| formula | space group | system | theory | remark | result |
|---|---|---|---|---|---|
| Y8Sc7GaO24 (yttrium scandium gallium oxide) | P-1 | - | ML-r²SCAN | - | electron effective mass 2.2 mₑ |
| amorphous SiO2/HfO2 with an oxide layer of 75% Ta and 25% Ac | - | - | ML-r²SCAN | a learned potential made the glass; this method failed a lab check; the HfO2 is largely crystalline | V_th shift -0.27 V |
| PrZnIrPt3Rh | P-3m1 | - | ML-r²SCAN | - | bulk resistivity at room temperature 48 uOhm cm |
| Mn2Cu4GeO10 | Imma | at 300 K | ML-r2SCAN+U | - | κ_L (isotopically pure) 9 W/(m·K) |
| TaCr5N5 | C2/m | neutral Ta vacancy, Ta-rich | ML-r²SCAN | - | energy of formation 3.1 eV |
| Ga(010)/LaAlO3(10−10) | - | - | ML-r2SCAN+rVV10 | this method failed a lab check | interfacial cleavage energy 0.9 J/m2 |
| Al5GeAs4 | I-4 | - | ML-r²SCAN | - | shear modulus G 24 GPa |
| ordered Cd0.25Zn0.75S | P-43m | migration of the S interstitial, path: the easiest | ML-r2SCAN on a learned potential's paths | - | activation barrier for hopping 0.5 eV |
| a-Al2O3 covered by IrBa3 | - | - | ML-r²SCAN | a learned potential made the glass | rigid work of separation 2.0 J/m2 |
| Sr2Bi2S5 (strontium bismuth sulfide) | P-3m1 | at T = 300 K | ML-r2SCAN+rVV10 | - | κ_L (isotopically pure) 2.6 W/(m·K) |
| Ca2HgSe3O8 | R-3 | (14-50) surface | ML-r²SCAN | - | valence band maximum below the vacuum level 6.0 eV |
| amorphous Si0.69Al0.31OxNy (N/(N+O) = 0.55) | - | - | ML-r2SCAN with HSE06's shift | a learned potential made the glass; this method failed a lab check | predicted Tauc bandgap E_g 5.1 eV |